Surrogate-model predictions

ML-r²SCAN+rVV10 run on tetragonal Ti5Te4(110)/rhombohedral LiPb(01-12) junction finished: work of separation (WoS) = 0.58 J/m2
ML-r²SCAN+rVV10 run on Fm-3m Ag(110) on R-3m CuGaO2(01-12) (remark: this method failed a lab check: work of separation) finished: work of separation (WoS) = 0.99 J/m2
ML-r²SCAN+rVV10 run on Fd-3m LuIr2(111) on F-43m ThNiSn(110) (remark: this method failed a lab check: work of separation) finished: work of separation (WoS) = 3.51 J/m2
ML-r²SCAN+rVV10 run on rhombohedral LiPb(01-12)/cubic V3Sn(100) junction finished: work of separation (WoS) = 1.85 J/m2
ML-r²SCAN+rVV10 run on pyrochlore Bi2Ru2O7(100)/rhombohedral IrF3(10-14) junction (remark: this method failed a lab check: work of separation) finished: work of separation (WoS) = 2.12 J/m2
ML-r²SCAN+rVV10 run on cubic Pd3Sn(111)/body-centered cubic Na(111) junction finished: work of separation (WoS) = 1.5 J/m2
ML-r²SCAN+rVV10 run on CaCu5-type ThIr5(0001)/trigonal Mg3Sb2(10-11) junction (remark: this method failed a lab check: work of separation) finished: work of separation (WoS) = 3.03 J/m2
ML-r²SCAN+rVV10 run on TaN(10-10) (P-62m)/hexagonal ScB2(11-20) junction finished: work of separation (WoS) = 5.47 J/m2
ML-r²SCAN+rVV10 run on P-6m2 TaN(11-20) on I4/mcm Ta2Ni(110) finished: work of separation (WoS) = 4.82 J/m2
ML-r²SCAN+rVV10 run on orthorhombic Ca2SiO4(100)/rhombohedral MgAl2Se4(0001) junction finished: work of separation (WoS) = 0.32 J/m2
ML-r²SCAN+rVV10 run on rhombohedral BaTiF6(10-10)/tetragonal Zr3GeO8(001) junction finished: work of separation (WoS) = 0.86 J/m2
ML-r²SCAN+rVV10 run on cubic Nb3Pt(111)/cubic V3Sn(111) junction finished: work of separation (WoS) = 5.15 J/m2
ML-r²SCAN+rVV10 run on W-terminated WC(0001) (tungsten carbide type)–Nb(110) interface (remark: this method has passed no lab check, and failed one on pairs that react) finished: interfacial cleavage energy = 5.16 J/m2
ML-r²SCAN+rVV10 run on cubic YbHg(110)/cubic ScAs(100) junction finished: work of separation (WoS) = 1.44 J/m2
ML-r²SCAN+rVV10 run on orthorhombic Zr2Se(010)/trigonal MgI2(0001) junction (remark: this method failed a lab check: work of separation) finished: work of separation (WoS) = 0.43 J/m2
ML-r²SCAN+rVV10 run on cubic RbCl(100)/rhombohedral NaScO2(10-14) junction finished: work of separation (WoS) = 0.37 J/m2
ML-r²SCAN+rVV10 run on P63/mmc Ru(10-11) on Im-3m Nb(111) finished: work of separation (WoS) = 5.01 J/m2
ML-r²SCAN+rVV10 run on hexagonal WN(10-10)/cubic V3Si(100) junction finished: work of separation (WoS) = 3.46 J/m2
ML-r²SCAN+rVV10 run on orthorhombic Hf3AlN(010)/CaCu5-type ThIr5(11-21) junction finished: work of separation (WoS) = 5.48 J/m2
ML-r²SCAN+rVV10 run on orthorhombic Gd3GaO6(110)/t-HfO2(001) junction finished: work of separation (WoS) = 1.6 J/m2
ML-r²SCAN+rVV10 run on tetragonal TaMoN(001)/tetragonal CuGaS2(103) junction (remark: this method failed a lab check: work of separation) finished: work of separation (WoS) = 1.36 J/m2
ML-r²SCAN+rVV10 run on P213 PtAl(110) on Pnma Ca3AsN(100) (remark: this method failed a lab check: work of separation) finished: work of separation (WoS) = 2.34 J/m2
ML-r²SCAN+rVV10 run on cubic HfW2(110)/rhombohedral Ti5Al2C3(0001) junction finished: work of separation (WoS) = 4.53 J/m2
ML-r²SCAN+rVV10 run on P-3m1 Mg3Sb2(0001) on Fddd RuGa2(001) finished: work of separation (WoS) = 1.72 J/m2